{"formula": "SrHf2MoO8", "sg": "C2", "xc": "ML-r²SCAN", "remark": "without LO-TO splitting", "highest Γ-point phonon frequency [cm-1]": 857}
{"formula": "CKO2P5", "sg": "P1", "xc": "ML-r2SCAN+rVV10", "remark": "without LO-TO splitting", "highest Γ-point phonon frequency [cm-1]": 1146}
{"formula": "C8H7KO2S", "sg": "P21/c", "xc": "ML-HSE06", "remark": "without LO-TO splitting", "highest Γ-point phonon frequency [cm-1]": 3342}
{"formula": "Mg4Mn3NiO8", "sg": "C2/m", "xc": "ML-r2SCAN+U", "remark": "without LO-TO splitting", "highest Γ-point phonon frequency [cm-1]": 567}